Machine-learning estimates for real and hypothetical materials (not first-principles results):

ML-r²SCAN+rVV10 run on monoclinic Sr₂InBiP (No. 11) finished: width of hyperbolic range = 0.52 eV
ML-r²SCAN run on tetragonal Ba₄Li₂Mg₃MnPt₉ (No. 123) finished: width of hyperbolic range = 0.00 eV